According to an ML model of the study of a defect (r2SCAN, against HSE06's band edges), B on C's site in C (Fd-3m) (remark: further charges may be stable) has a defect's formation energy in mid-gap, under the growth that favours it of 0.95 eV.